Estimates for ideal, clean interfaces

ZnSe(110) [F-43m]/CrN(100) [Fm-3m] stack
functional: ML-r2SCAN+rVV10
W<sub>sep</sub>: 0.69 J m-2

Ti<sub>3</sub>Al(10-10) [P6<sub>3</sub>/mmc]/TaSb<sub>2</sub>(10-1) [C2/m] stack
functional: ML-r2SCAN+rVV10
W<sub>sep</sub>: 2.87 J m-2

Bi<sub>2</sub>Te<sub>2</sub>S(0001) [R-3m]/Ag<sub>2</sub>BaS<sub>2</sub>(0001) [P-3m1] stack
functional: ML-r2SCAN+rVV10
W<sub>sep</sub>: 0.57 J m-2

TiGa<sub>3</sub>(112) [I4/mmm]/BiOF(001) [P4/nmm] stack
functional: ML-r2SCAN+rVV10
remark: this method failed a lab check: work of separation
W<sub>sep</sub>: 0.92 J m-2

NbAs(101) [I4<sub>1</sub>md]/ZrSiO<sub>4</sub>(100) [I4<sub>1</sub>/amd] stack
functional: ML-r2SCAN+rVV10
remark: this method failed a lab check: work of separation
W<sub>sep</sub>: 1.37 J m-2

Pbam Ru5Si3(100) on Fm-3m Al(111)
functional: ML-r2SCAN+rVV10
W<sub>sep</sub>: 4.11 J m-2

I4/mmm Gd2BiO2(001) on P63/mmc Al5C3N(0001)
functional: ML-r2SCAN+rVV10
remark: this method failed a lab check: work of separation
W<sub>sep</sub>: 1.49 J m-2

ThGe(100) [Fm-3m]/NbN(10-10) [P-6m2] stack
functional: ML-r2SCAN+rVV10
W<sub>sep</sub>: 1.89 J m-2

Fm-3m Al(111) on Im-3m Ra(100)
functional: ML-r2SCAN+rVV10
W<sub>sep</sub>: 0.97 J m-2

Rb<sub>2</sub>SnCl<sub>6</sub>(111) [Fm-3m]/Sc<sub>2</sub>O<sub>2</sub>S(0001) [P6<sub>3</sub>/mmc] stack
functional: ML-r2SCAN+rVV10
W<sub>sep</sub>: 0.33 J m-2

P63/mmc Os(10-10) on Fm-3m K2S(111)
functional: ML-r2SCAN+rVV10
remark: this method failed a lab check: work of separation
W<sub>sep</sub>: 0.94 J m-2

Cmcm BaPd(010) on F-43m YNiSb(110)
functional: ML-r2SCAN+rVV10
remark: this method failed a lab check: work of separation
W<sub>sep</sub>: 1.32 J m-2

Ta<sub>2</sub>C(0001) [P-3m1]/SrAg<sub>5</sub>(0001) [P6/mmm] stack
functional: ML-r2SCAN+rVV10
W<sub>sep</sub>: 3.05 J m-2

Cr(111) [Im-3m]/RuO<sub>2</sub>(101) [P4<sub>2</sub>/mnm] stack
functional: ML-r2SCAN+rVV10
W<sub>sep</sub>: 4.52 J m-2

Hf(10-11) [P6<sub>3</sub>/mmc]/BP(111)B [F-43m] stack
functional: ML-r2SCAN+rVV10
remark: this method failed a lab check: work of separation
W<sub>sep</sub>: 4.1 J m-2

Os(10-11) [P6<sub>3</sub>/mmc]/TaAs(101) [I4<sub>1</sub>md] stack
functional: ML-r2SCAN+rVV10
W<sub>sep</sub>: 4.6 J m-2